Ag3Fe2La6Li9Se16 [Pnma, no. 62] by ML-r²SCAN+rVV10 => largest spin moment within a sphere 3.30 μB
CoCa3B3 [Cmcm, no. 63] by ML-DFT (r2SCAN) => largest spin moment within a sphere 0.93 μB
Mn3Ge6RhIBr20 [Fmmm] by ML-r²SCAN+U+rVV10 => largest spin moment within a sphere 4.51 μB
ZnCrBa2C [P4/mmm, no. 123] by ML-DFT (r2SCAN) => largest spin moment within a sphere 2.38 μB